Estimates for ideal, clean interfaces

Pm-3m NbO(100) on P4/mmm Sr2Nb5O9(001) by estimated r²SCAN+rVV10 → work of separation 3.74 J m⁻²
Cmcm ZrSi(010) on P63mc MgTe(10-10) by estimated r²SCAN+rVV10 (remark: this method failed a lab check: work of separation) → work of separation 0.74 J m⁻²
ThN(100) grown on BiGaO3(100) by estimated r²SCAN+rVV10 (remark: this method failed a lab check: work of separation) → work of separation 3.09 J m⁻²
ZrMo2(110) grown on Bi(01-12) by estimated r²SCAN+rVV10 → work of separation 2.98 J m⁻²
K2Te(111) grown on AgLaOS(001) by estimated r²SCAN+rVV10 → work of separation 0.91 J m⁻²
Ta2GaC(0001) grown on CaHCl(001) by estimated r²SCAN+rVV10 (remark: this method failed a lab check: work of separation) → work of separation 0.41 J m⁻²
PtSi(101) grown on Nb(100) by estimated r²SCAN+rVV10 → work of separation 4.03 J m⁻²
SrPd5(10-10) grown on Ti3Se4(11-20) by estimated r²SCAN+rVV10 → work of separation 1.66 J m⁻²
TaB(001) grown on AlTaO4(010) by estimated r²SCAN+rVV10 (remark: this method failed a lab check: work of separation) → work of separation 2.41 J m⁻²
FeAl3Si2(110) grown on KLaTe2(0001) by estimated r²SCAN+rVV10 (remark: this method failed a lab check: work of separation) → work of separation 0.34 J m⁻²
Sr(001) on Al-terminated V2AlC(0001) by estimated r²SCAN+rVV10 (remark: this method has passed no lab check, and failed one on pairs that react) → work of separation 1.41 J m⁻²
Pa-3 PdAs2(100) on Fm-3m Ir(100) by estimated r²SCAN+rVV10 → work of separation 3.46 J m⁻²
FeNi3(111) grown on WS2(0001) by estimated r²SCAN+rVV10 (remark: this method failed a lab check: work of separation) → work of separation 1.21 J m⁻²
HgIn(01-12) grown on TiSb2(112) by estimated r²SCAN+rVV10 → work of separation 1.17 J m⁻²
Pm-3m TiRe(100) on Fd-3m YRh2(111) by estimated r²SCAN+rVV10 → work of separation 4.13 J m⁻²
HfTe2(0001) grown on CuBr(110) by estimated r²SCAN+rVV10 (remark: this method failed a lab check: work of separation) → work of separation 0.21 J m⁻²
AuZn(110) grown on MgH2(100) by estimated r²SCAN+rVV10 (remark: this method failed a lab check: work of separation) → work of separation 1.12 J m⁻²
Ti(0001) grown on ScSb(100) by estimated r²SCAN+rVV10 → work of separation 2.61 J m⁻²
Pb(001) on Hf-terminated SrHfO3(010) by estimated r²SCAN+rVV10 (remark: this method failed a lab check: a work of adhesion's change between two substrates) → work of separation 0.63 J m⁻²
WSi2(110) grown on Bi4O7(010) by estimated r²SCAN+rVV10 (remark: this method failed a lab check: work of separation) → work of separation 1.15 J m⁻²
Cu(100) grown on Hg3S2Cl2(100) by estimated r²SCAN+rVV10 (remark: this method failed a lab check: work of separation) → work of separation 1.52 J m⁻²
Pt3Ge2(100) grown on CeO2(111) by estimated r²SCAN+rVV10 (remark: this method failed a lab check: work of separation) → work of separation 1.35 J m⁻²
Fm-3m Rh(110) on Pnma CaSnO3(001) by estimated r²SCAN+rVV10 (remark: this method failed a lab check: work of separation) → work of separation 2.08 J m⁻²
Pt3Sn(111) on Y-terminated YB2(0001) by estimated r²SCAN+rVV10 (remark: this method has passed no lab check, and failed one on pairs that react) → work of separation 3.78 J m⁻²